Estimated by a model fitted to DFT

compound, case, method, result
monoclinic ZrO2, La on Zr's site next to a vacancy of Zr, estimated HSE06, complex binding energy with E_F at the host's own trapped hole's level 1.04 eV
zinc-blende AlAs, H_i defect and the Ge-on-Al substitution side by side, estimated HSE06, binding energy (positive if they attract) (between neutral defects) 2.3 eV